Surrogate-model predictions for real and hypothetical materials (not simulated directly)

With ML-PBEsol+U, we obtain for CaCrAs2O7 (P21/c) a static dielectric constant ε0 of 9.
With ML-r²SCAN and r²SCAN+rVV10, we obtain for monoclinic K2AgAuS2 (C2/m, No. 12) a static dielectric constant ε0 of 7.
Calculations on monoclinic K3SmAs2S8 (C2/c, No. 15) with ML-r²SCAN and r²SCAN+rVV10 yield a static dielectric constant ε0 of 9.
With ML-DFT (r2SCAN), we obtain for tetragonal Si3Ge4PtC8 (I-4m2, No. 119) a static dielectric constant ε0 of 12.
With ML-DFT (r2SCAN), we obtain for Hf3TiO8 (R3) a static dielectric constant ε0 of 28.
With ML-r²SCAN+rVV10 and PBEsol+U, we obtain for orthorhombic B5As3S3 (Pna2_1, No. 33) a static dielectric constant ε0 of 9.
With ML-r²SCAN+rVV10 and HSE06, we obtain for Ag4H10Cl2OsN2 (C2/c) a static dielectric constant ε0 of 8.
With ML-r²SCAN and r²SCAN+rVV10, we obtain for monoclinic H30C37NO3 (P2_1/c, No. 14) a static dielectric constant ε0 of 4.2.
Calculations on triclinic C4H7NO6P2S2 (P-1, No. 2) with ML-DFT (r2SCAN) yield a static dielectric constant ε0 of 4.5.
With ML-r²SCAN and r²SCAN+rVV10, we obtain for Mg2TeS (I-42d) a static dielectric constant ε0 of 7.
Calculations on trigonal CdZnO2 (P3m1, No. 156) with ML-DFT (r2SCAN) yield a static dielectric constant ε0 of 12.
Calculations on monoclinic C9H16N3O2P (P2_1, No. 4) with ML-DFT (r2SCAN) yield a static dielectric constant ε0 of 3.7.
Calculations on Lu2Zn4ThO4S5 (I-4m2) with ML-DFT (r2SCAN) yield a static dielectric constant ε0 of 15.
Calculations on H2Si2O3 (P21) with ML-DFT (r2SCAN) yield a static dielectric constant ε0 of 3.8.
With ML-DFT (r2SCAN), we obtain for tetragonal lithium zinc orthogermanate (I-4, No. 82) a static dielectric constant ε0 of 7.
Calculations on SrSc2Te4 (P2/m) with ML-r²SCAN and r²SCAN+rVV10 yield a static dielectric constant ε0 of 17.